Estimates, from a fitted model

Table. ML-estimated band gap energy [eV].
GaCu₁.₉₂Ag₀.₀₈TaTe₄ 1.2
Gd₂MgSiAg₂S₇ 2.7
BiAs₃(PbO₄)₃ 3.3
CsSn₀.₆Ge₀.₄Br₃ 1.9
In₃.₉₅Al₀.₀₅Br₇ 2.8
Tl₂TmInSe₄ 1.4
Cs₂SnI₄.₅Cl₁.₅ 1.6
CuBiHgSe₃ 0.68
RbIn₅Cd₄S₁₂ 2.3
Fe₄GeO₄ 1.4
AlGeBS₅ 3.2
Cr₁.₉₈O₀.₂Se₂.₈ 0.76
Te₀.₉Se₀.₁ 0.47
Zr₀.₁Ti₀.₉S₃ 1.1
PbTe0.45Se0.2975Nb0.0525S0.2 0.40
Ag₃TaS₄ 2.6
Li₇NdSiSb₂S₁₀ 2.4
Sn₀.₈Mn₀.₂O₂ 3.0
K3Mo2AsSe11 (space group Cc) 1.5
Cu2CaSnSe4 1.5
Al₀.₉₁B₀.₀₉N 5.9
Tl3BiI6 1.9
In₃AgS₄.₉₇Ti₀.₀₃ 1.7
CuAl₀.₉₆V₀.₀₄S₂ 3.1